Ba2Cu4Ir5Zn8 in No. 72
functional: ML-r²SCAN
room-temperature resistivity: 39.9 μΩ-cm